InAsO4 (indium arsenate) (No. 152) by ML-r²SCAN -> electronic dielectric constant 3.04
Rb3Na4Zn2F11 (No. 2) by ML-r²SCAN -> electronic contribution to the dielectric constant from r2SCAN 2.05
Bi2Mo3P2WO22 (P3) by ML-r²SCAN -> electronic contribution to the dielectric constant from r2SCAN 4.15
BaMo3(P2O7)2 (No. 12) by ML-HSE -> electronic dielectric constant 3.18